Learned estimates of DFT results for known or invented materials

ML-PBEsol + SOC gives Ti2YN3 [P-3m1] a resistivity ρ at 300 K of 26.7 μΩ cm.